Predictions of a model fitted to DFT for real and hypothetical materials (not calculations).

Q: What does ML-r²SCAN with HSE06's shift give for amorphous Zr17Te44S39 (remark: a learned potential made the glass; this method failed a lab check)?
A: The predicted Tauc band gap is 0.90 eV.